compound & symmetry & case & functional & remark & result \\
\hline
scandium orthovanadate (ScVO$_{4}$) & I4$_{1}$/amd & (211) slab, from the bulk band edges & ML-r2SCAN & - & ionization potential 8.13 eV \\
C2/m ZnV2O6(001) on P-3m1 La2O3(0001) & - & - & ML-r²SCAN+rVV10 with HSE06 band edges & - & valence-band edge of ZnV$_{2}$O$_{6}$ above that of La$_{2}$O$_{3}$ -0.45 eV \\
AuB & F$\bar{4}$3m & - & ML-HSE06+D3 & without LO-TO splitting & highest optical phonon frequency at Γ 858 cm⁻¹ \\
junction between SrTiO$_{3}$ and Sr$_{0.5}$Pb$_{0.5}$TiO$_{3}$, strained to PrScO$_{3}$ (001) & - & - & an ML model of a dielectric-dependent hybrid + spin-orbit coupling & this method failed a lab check & conduction-band edge of Sr$_{0.5}$Pb$_{0.5}$TiO$_{3}$ above that of SrTiO$_{3}$ -0.10 eV \\
AgCu$_{2}$AsS$_{4}$ & Pmn2$_{1}$ & Ag_Cu–Cu_Ag double antisite, charge: 0 & ML-r2SCAN & - & close anti-site pair energy 0.22 eV \\
Ba$_{4}$Mg$_{2}$Ca$_{2}$SbAs$_{3}$F$_{4}$(110) surface & Cmm2 & - & ML-r2SCAN & - & surface formation energy 0.65 J m-2 \\
NaLiZr$_{2}$Sc$_{2}$Si$_{4}$ & R$\bar{3}$m & - & ML-r2SCAN & - & incompressibility 66 GPa \\
LiCd$_{2}$GaTe$_{4}$ & I$\bar{4}$2m & calculated at 300 K & ML-r²SCAN+rVV10 & - & k$_{L}$ (no isotope scattering) 3.7 W m-1 K-1 \\